Approximate values from a learned model for possibly hypothetical materials (not simulated directly)

We ran ML-r²SCAN+U on a (001) slab of monoclinic Cu₂Be₅SiO₈ (P2/m, no. 10) and found that its position of filled surface states above the valence band edge is 0.266 eV.